Properties predicted by machine learning for possibly hypothetical materials.

Within ML-r2SCAN+rVV10, Cd (0001)/ZrSi (111) (FeB structure) (remark: this method failed a lab check) is found to have an interfacial cleavage energy of 1.51 J m⁻².

Within ML-r2SCAN+rVV10, Pt(001) on MgB2(10−11) (aluminium diboride structure) (remark: this method failed a lab check) is found to have an interfacial cleavage energy of 4.48 J m⁻².

Within ML-r2SCAN+rVV10, Pb (111)/Hf-terminated SrHfO3 (010) (orthorhombic perovskite structure) (remark: this method failed a lab check) is found to have an interfacial cleavage energy of 0.59 J m⁻².

Within ML-r2SCAN+rVV10, Pt (111)/Ta2C (01−11) (anti-CdI2 structure) (remark: this method failed a lab check) is found to have an interfacial cleavage energy of 4.80 J m⁻².